Task: estimate the ML-r2SCAN+rVV10 result for titanium bismuth tin oxide glass (Bi/(Ti+Bi+Sn) = 0.27, Sn/(Ti+Bi+Sn) = 0.19) (remark: a learned potential made the glass).
Answer: ρ 5.99 g/cm³

Q: What does ML-r2SCAN give for the (10-10) surface plane of hexagonal U<sub>15</sub>Ti<sub>4</sub>Sb<sub>9</sub>C<sub>4</sub> (P6<sub>3</sub>/mcm)?
A: The work function is 3.92 eV.

Task: estimate the ML-r2SCAN result for amorphous HfO<sub>2</sub> covered by crystalline Ir<sub>3</sub>Tc (remark: a learned potential made the glass).
Answer: unrelaxed work of separation 1.74 J m-2

Q: What does ML-HSE06 + spin-orbit coupling give for the interface of SiGe (Ge content 50%) with InGaAs (In content 12.5%) (substrate: GaAs(001)) (remark: this method failed a lab check)?
A: The valence band offset of Si<sub>0.5</sub>Ge<sub>0.5</sub> with respect to In<sub>0.125</sub>Ga<sub>0.875</sub>As is 0.15 eV.

Q: What does ML-r2SCAN give for the (10-2) surface plane of monoclinic hafnium niobium sulfide HfNb<sub>2</sub>S<sub>9</sub> (P2<sub>1</sub>/m)?
A: The surface energy is 0.15 J m-2.

Q: What does ML-r2SCAN give for orthorhombic intermetallic Sr<sub>25</sub>Ca<sub>6</sub>Ga<sub>9</sub> (Fmmm)?
A: The formation enthalpy is -0.21 eV per atom.

Q: What does ML-r2SCAN give for a film of ZrNi<sub>2</sub>Ga on InAlAs<sub>2</sub>(001)?
A: The interface energy is 0.30 J m-2.

Task: estimate the ML-PBEsol result for tetragonal lutetium tantalum carbide LuTa<sub>4</sub>C<sub>4</sub> (I4/m).
Answer: intrinsic resistivity at 300 K 21.4 μΩ cm

Q: What does ML-HSE06 give for a lithium vacancy in tetragonal lithium yttrium aluminum sulfide Li<sub>2</sub>YAlS<sub>4</sub> (I-42m) (remark: further charges may be stable)?
A: The ε(+/0) − E<sub>v</sub> is 0.43 eV.

Q: What does ML-r2SCAN+rVV10 with HSE06 band edges give for a SrS<sub>2</sub>(112)/GaP(100) heterostructure?
A: The valence band offset of SrS<sub>2</sub> with respect to GaP is -0.14 eV.

Task: estimate the ML-r2SCAN result for SrY4S6 (Cmcm).
Answer: formation enthalpy -2.38 eV per atom

Q: What does ML-r2SCAN+rVV10 give for Cr<sub>2</sub>AlC(0001) on top of InSb(100) (remark: this method failed a lab check)?
A: The ideal work of separation (W<sub>sep</sub>) is 2.97 J m-2.